These calculated values have been blurred a little, so none is exact

Q: What does approximate HSE06 give for the nearest-neighbour pair of substitutional Y on the Hf site and F on the O sublattice in polar orthorhombic HfO2?
A: The binding energy (positive if they attract) (F_O(-1) + Y_Hf(-1) → F_O–Y_Hf(-2)) is 0.1 eV.